# Predictions of a model fitted to DFT for real and hypothetical materials

[ML-r2SCAN+rVV10 with HSE06 band edges] Cu(111) on LaGaO3(010) (orthorhombic perovskite structure): n-SBH = 2.94 eV
[ML-r2SCAN+rVV10 with HSE06 band edges] AgMg(110) on Mg2SiO4(100) (olivine structure): n-SBH = 2.48 eV
[ML-r2SCAN+rVV10 with HSE06 band edges] interface between La(111) and ZrO2(100) (polar orthorhombic hafnia type): n-SBH = 0.97 eV
[ML-r2SCAN+rVV10 with HSE06 band edges] interface between Pd(111) and zircon-type YPO4(100): n-SBH = 4.30 eV
[ML-r2SCAN+rVV10 with HSE06 band edges] interface between Sb(0001) and Al2O3(11−20) (corundum type): n-SBH = 3.26 eV
[ML-r2SCAN+rVV10 with HSE06 band edges] CoAl(110) on ThO2(111) (fluorite structure): n-SBH = 2.44 eV
[ML-r2SCAN+rVV10 with HSE06 band edges] interface between Ru(0001) and β-NaFeO2-type LiGaO2(100): n-SBH = 1.82 eV
[ML-r2SCAN+rVV10 with HSE06 band edges] Pd(001) on TiO2-ended BaTiO3(001) (cubic perovskite structure): n-SBH = 0.46 eV
[ML-r2SCAN+rVV10 with HSE06 band edges] interface between Ca(111) and β-YF3-type YF3(010): n-SBH = 2.27 eV
[ML-r2SCAN+rVV10 with HSE06 band edges] Os(0001) on SiC(11−20) (4H structure): n-SBH = 1.68 eV
[ML-r2SCAN+rVV10 with HSE06 band edges] interface between Pd(111) and lithiophosphate-type Li3PO4(110): n-SBH = 5.18 eV
[ML-r2SCAN+rVV10 with HSE06 band edges] interface between CuAu(101) and wurtzite-type BeO(10−10): n-SBH = 5.65 eV